Estimates for ideal, clean interfaces

ML-r²SCAN+rVV10 run on In(001)/KHgF₃(100) (remark: this method failed a lab check: work of separation) finished: work of separation = 1.5 J/m²
ML-r²SCAN+rVV10 run on Os(0001) on NiSi(210) (MnP type) (remark: this method has passed no lab check, and failed one on pairs that react) finished: work of separation = 4.11 J/m²